# Estimates from a network trained on simulations for materials that may not exist (not first-principles results)

## Nd2CoFeO6 in R-3
ML-r²SCAN+U results
average electron effective mass: 2.06 m₀

## LiScO2 in P63/mmc
ML-HSE results
εs: 22.7

## ThGeO4 in P321, (10-11) face
ML-r²SCAN results
surface energy γ: 1.17 J m⁻²

## Si3N4(10-10) (P63/m) with a Co2B(101) (I4/mcm) overlayer
ML-r²SCAN+rVV10 results
remark: this method failed a lab check
work per unit area to separate the interface into two free surfaces: 2.93 J m⁻²